Machine-learning estimates, not calculations

- Rb₂HgO₂(001) covered by TiAl(001): ML-estimated r2SCAN+rVV10 (remark: this method failed a lab check: work of separation) ideal work of separation (W_sep) 0.3 J/m²
- FeAl₃Si₂(110) covered by Fe₃C(110): ML-estimated r2SCAN+rVV10 ideal work of separation (W_sep) 3.1 J/m²